{"compound": "YScAu2Se4", "space_group": "P21", "method": "ML-r2SCAN", "enthalpy of formation [eV per atom]": -1.26}
{"compound": "HfCo₄Si₅Sn₅", "space_group": "P3m1", "method": "ML-r2SCAN", "enthalpy of formation [eV per atom]": -0.15}
{"compound": "Ca₈Ga₁₂Co₇Sn", "space_group": "Pm", "method": "ML-r2SCAN", "enthalpy of formation [eV per atom]": -0.34}
{"compound": "KTl₂Cl₃", "space_group": "Immm", "method": "ML-r²SCAN+rVV10", "enthalpy of formation [eV per atom]": -1.55}
{"compound": "Y₁₂Nb₃WSe₂₇N", "space_group": "P1", "method": "ML-HSE06", "enthalpy of formation [eV per atom]": -1.64}
{"compound": "AuOsAlH₆", "space_group": "R3", "method": "ML-HSE06", "enthalpy of formation [eV per atom]": -0.06}
{"compound": "Ca₁₂Sb₆Te₂Se", "space_group": "P2₁", "method": "ML-r²SCAN+rVV10", "enthalpy of formation [eV per atom]": -1.45}
{"compound": "Nb₂IrGa₃", "space_group": "P6₃/mmc", "method": "ML-r2SCAN", "enthalpy of formation [eV per atom]": -0.50}
{"compound": "Rb₂NaEuCd₃Cl₁₂", "space_group": "Fm-3m", "method": "ML-r²SCAN+rVV10", "enthalpy of formation [eV per atom]": -1.87}
{"compound": "Zr₃Cd₄", "space_group": "I4/mmm", "method": "ML-r2SCAN", "enthalpy of formation [eV per atom]": -0.14}
{"compound": "Y₃Mn₃S₈", "space_group": "R-3m", "method": "ML-r2SCAN", "enthalpy of formation [eV per atom]": -1.70}
{"compound": "ZnGa₇Ni₄Ir", "space_group": "Fddd", "method": "ML-r2SCAN", "enthalpy of formation [eV per atom]": -0.33}
{"compound": "Sr₄ON₂", "space_group": "P6₃/mmc", "method": "ML-r2SCAN", "enthalpy of formation [eV per atom]": -1.21}
{"compound": "La₃Cu₂AgIn₃", "space_group": "P-62m", "method": "ML-r2SCAN", "enthalpy of formation [eV per atom]": -0.47}
{"compound": "Sr₃Bi₄As₂Pd₁₅", "space_group": "Immm", "method": "ML-r2SCAN", "enthalpy of formation [eV per atom]": -0.49}
{"compound": "CeCaMg6", "space_group": "C2", "method": "ML-r²SCAN+rVV10", "enthalpy of formation [eV per atom]": -0.05}